# Estimates from a network trained on simulations for materials that may not exist

Calculations on Li2Ho9Al5C11 (space group Cm) with ML-HSE06 yield an ε$_∞$ of 10.1.
Calculations on the point defect B$_{\mathrm{C}}$ in C1 O2 (space group No. 62) with ML-HSE06 (remark: further charges may be stable) yield a (0/+) charge transition level above the VBM of 1.35 eV.
Calculations on C2 N2 Ni1 S2 (space group No. 12) with ML-HSE06 yield an ε$_∞$ of 4.17.
With ML-r2SCAN+rVV10, we obtain for amorphous Ti74Sr15Li11 oxide (remark: a learned potential made the glass) a modulus of elasticity in tension of 102 GPa.
Calculations on a neutral N vacancy in LiTi2N3 (space group P-3m1) (N-rich) with ML-r2SCAN yield an energy of formation of 2.20 eV.
With ML-r2SCAN+rVV10 with HSE06 band edges, we obtain for the calcium(100) (Fm$\bar{3}$m)/alumina(0001) (R$\bar{3}$c) interface (remark: this method failed a lab check) an electron barrier height of 2.59 eV.
Calculations on a-Ga$_{46}$Sb$_{32}$S$_{22}$ (at.%) with ML-r2SCAN with HSE06's shift (remark: a learned potential made the glass; this method failed a lab check) yield an estimated optical band gap E$_g$ from the Tauc plot of 0.56 eV.
With ML-r2SCAN, we obtain for CaNb14Hf (space group P4/mmm) a plasma energy ħω_p of 5.10 eV.
Calculations on bilayer Mn(OH)$_2$ with ML-r2SCAN+rVV10 (remark: this method failed a lab check) yield a separation work of 0.568 J m-2.
Calculations on Be1 Mg3 S4 (space group No. 31) with ML-r2SCAN (remark: without LO-TO splitting) yield a highest-frequency Γ mode without LO–TO splitting of 485 cm⁻¹.
Calculations on Rh2 Se3 (space group No. 163) with ML-r2SCAN yield an electrical resistivity at 300 K of 90 μΩ·cm.
Calculations on Al1 Mo3 N1 Zn2 (space group No. 227) with ML-r2SCAN yield a G-modulus of 127 GPa.